These calculated values have been blurred a little, so none is exact

Task: estimate the approximate r2SCAN result for P hopping between interstitial positions in HfO2 (Pca2_1, no. 29) (polar orthorhombic, charge state -1).
Answer: ΔEm ([1 0 0] direction) 0.92 eV